These calculated values have been blurred a little, so none is exact

crystal  system  theory  remark  transition level for +1/-1 relative to the VBM [eV]
ferroelectric orthorhombic HfO2  Mg at a site normally held by Hf as a nearest neighbour of a single F atom replacing O  approximate HSE06  the host may rearrange around F_O–Mg_Hf(+1)  0.89